Rough figures, taken from calculations and perturbed at random

| Formula | Space group | Case | Method | Remark | Result |
|---|---|---|---|---|---|
| ferroelectric orthorhombic hafnium oxide | - | strontium substituting for hafnium complexed with tantalum substituting for hafnium | approximate HSE06 hybrid DFT | the host may rearrange around Sr_Hf–Ta_Hf(+2); the host may rearrange around Sr_Hf–Ta_Hf(+1) | (2+/+) thermodynamic transition level above the valence band edge 0.35 eV |
| 2H-molybdenum disulfide | #194 | sulfur vacancy complexed with the hydrogen interstitial | approximate HSE06 hybrid DFT | - | (0/−) thermodynamic transition level above the valence band edge 0.28 eV |